Compound  Symmetry  System  Functional  Remark  Result
ordered NbAg3Te2.4Se1.6  P-43m  interchange of one Ag atom and one Nb atom, charge: 0  ML-r²SCAN  -  energy to exchange two nearby atoms 2.9 eV
amorphous Si86Na8Zr6 oxide  -  -  ML-r2SCAN+rVV10  a learned potential made the glass  Young's modulus 64 GPa
La2MgPtO6  R-3  -  ML-r²SCAN  -  hole mass 2.2 m_e
Ba(BF4)2  Fddd  -  ML-r²SCAN  -  electronic permittivity 1.9
MgGeN2  I-42d  interstitial Ge (Ge_i)  ML-r2SCAN with HSE06 band edges  further charges may be stable  transition level above valence band (+1/0) 3.2 eV
As in Cu at 800 K  -  -  ML-r²SCAN  -  free energy of segregation to grain boundaries -0.6 eV
Nb (110) in contact with N-terminated TaN (10−12) (tungsten carbide structure)  -  -  ML-r2SCAN+rVV10  this method failed a lab check  work of separation 4.0 J/m²
AgRhSnS4  Imma  neutral S vacancy defect (VS), S-rich  ML-HSE06+D3  -  defect formation energy 2.2 eV
Ba2BeAs2 (011) surface  Pmmn  -  ML-r2SCAN+rVV10  -  ionization potential 2.7 eV
La4Co2Sn5  C2/m  (100) surface  ML-r2SCAN+rVV10  -  work function 3.2 eV
Sr2CaY8GeS16 (0001) surface  R3m  from the bulk band edges  ML-r2SCAN+rVV10  -  ionization potential 5.6 eV
BaSrZnGaPd2  P1  -  ML-r²SCAN  -  plasma frequency 3.1 eV
fcc Ag (110)/tetragonal XeF2 (110) interface  -  -  ML-r2SCAN+rVV10  this method failed a lab check  work of separation 1.0 J/m²
Mg2SrTe3  P63/mcm  -  ML-r²SCAN  -  hole mass 0.6 m_e
a-Si0.95Y0.05O1.83N0.096  -  -  ML-r²SCAN  a learned potential made the glass  predicted gap with tail states 4.4 eV
K3Rb4Li2Br3F6  P21/m  -  ML-HSE06  -  predicted band gap 6.0 eV